The following values are all machine-learning estimates of the named functional's results, rather than calculations or measurements. Some random noise has been added.

Note on a layer of Fe(110) on a substrate of SrF2(111) (fluorite structure) with 5.8e14 Cl atoms per square centimetre sandwiched between them (remark: this method failed a lab check: a work of adhesion's change between two substrates): work of adhesion (energy per area to part the interface into relaxed surfaces, leaving the impurity where the energy is lower) with ML-r2SCAN+rVV10 is 0.20 J/m2.
The predicted relaxed separation work for bixbyite-type Sc2O3(110) covered first with 1/2 ML of F and then with Na(110) (remark: this method failed a lab check: a work of adhesion's change between two substrates), using ML-r2SCAN+rVV10, is 1.1 J/m2.
Density functional theory with ML-r2SCAN puts the relaxed adhesion energy (work per area to split the interface, minimized over which surface keeps the impurity) for the Os(0001)/delafossite-type PdCoO2(01-12) interface with Cl at an areal density of 7.3 nm^-2 (remark: not checked against measurements) at 0.2 J/m².
The table lists the ML-r2SCAN+rVV10 relaxed film-substrate work of separation for Cu(001) deposited over Cl at an areal density of 4.5 nm^-2 on ZrO2-ended cubic perovskite-type BaZrO3(001) (remark: this method failed a lab check: a work of adhesion's change between two substrates) as about 0.60 J/m².
Applied to In(101) deposited over F at an areal density of 7.0 nm^-2 on CoSi2(110) (fluorite structure) (remark: not checked against measurements), ML-r2SCAN gives the work of adhesion (energy per area to part the interface into relaxed surfaces, leaving the impurity where the energy is lower) as about 0.65 J/m2.
ML-r2SCAN | zircon-type ZrSiO4(100) coated with Ir(001), with 11.0 atoms of C per square nanometre at the boundary (remark: not checked against measurements) | work of separation (relaxed separated slabs minus the joined interface, per unit area, with the impurity on its preferred side) | 0.1 J/m²
For a system consisting of the Cr(110)/FeB-type TiB(101) interface after the addition of H at a coverage of 1/3 ML (remark: this method has passed no lab check, and failed one on pairs that react), the ML-r2SCAN+rVV10 relaxed adhesion energy (work per area to split the interface, minimized over which surface keeps the impurity) is about 2.9 J/m².
The interfacial work of separation (both surfaces relaxed, impurity retained by the one that binds it more strongly) that ML-r2SCAN+rVV10 assigns to an overlayer of Cu(111) on Sr-ended SrMoO3(001) (cubic perovskite structure) with S at an areal density of 11.5 nm^-2 at the buried interface (remark: this method has passed no lab check, and failed one on pairs that react) is 1.7 J/m².
The ML-r2SCAN result for the work of separation of Sb(0001) in contact with Mo-ended Mo3Si(001) (A15 structure) across an interface containing an amount of N equivalent to 1.67 ML (remark: not checked against measurements) is 0.2 J/m².
The ML-r2SCAN prediction for the interfacial work of separation (both surfaces relaxed, impurity retained by the one that binds it more strongly) of La(111)/B-ended Ta2B(001) (CuAl2 structure) with O at a dose of 9.7e14 cm^-2 between film and substrate (remark: not checked against measurements) is about 0.4 J/m².
For the interface between Ru(0001) and tugarinovite-type MoO2(100) containing Mn impurities at 3.7e14 cm⁻² (remark: this method has passed no lab check, and failed one on pairs that react), we find the ML-r2SCAN+rVV10 separation energy per unit area (after relaxation, impurity kept on the side that minimizes the energy) to be about 2.75 J/m2.
The ML-r2SCAN+rVV10 prediction for the impurity-modified work of separation of the CuPd(110)/WO2(100) (tugarinovite structure) boundary decorated with B at a coverage of 3/4 ML (remark: this method has passed no lab check, and failed one on pairs that react) is 2.0 J/m².
For a layer of Ir(111) on a substrate of ruthenium diboride-type RuB2(110) with Zr at 4.6 atoms per nm² sandwiched between them (remark: this method has passed no lab check, and failed one on pairs that react), we find the ML-r2SCAN+rVV10 work of separation after relaxation to be 3.7 J/m².
Next is Cr(110) in contact with YAlO3(001) (orthorhombic perovskite structure) across an interface containing an amount of N equivalent to 0.17 ML (remark: not checked against measurements), where ML-r2SCAN puts the relaxed work of adhesion at 2.2 J/m².
For the work of separation after relaxation for TaN-ended TaN(11-21) (ε-TaN structure) covered first with Zr impurities at 1.1e15 cm⁻² and then with Sb(0001) (remark: not checked against measurements), the ML-r2SCAN value is 2.6 J/m2.
Note that the ML-r2SCAN+rVV10 relaxed separation energy per unit area for a layer of TiN(001) on a substrate of C-ended W2C(110) (ζ-Fe2N structure) with B at 10.0 atoms per nm² sandwiched between them (remark: this method has passed no lab check, and failed one on pairs that react) is 1.8 J/m2.
For the relaxed work of separation (cost per unit area of detaching the film, with the impurity on the more favourable face) of a film of Ga(010) on WSi-ended W5Si3-type W5Si3(110) with 9.0 B atoms per square nanometre at the interface (remark: this method has passed no lab check, and failed one on pairs that react), ML-r2SCAN+rVV10 yields 2.01 J/m².
